# Machine-learning estimates for materials that may not exist

Q: What does ML-r2SCAN+rVV10 give for the cubic InSb(111)A/orthorhombic Ru₅Si₃(010) interface (remark: this method failed a lab check)?
A: The work of separation per unit area is 2.26 J/m^2.